Surrogate-model predictions

We ran estimated HSE06 on Sn on Hf's site next to interstitial Mn in monoclinic HfO2 (P21/c) (remark: shallow levels aren't counted) and found that its (+1/+2) thermodynamic transition level above the valence band edge is 2.74 eV.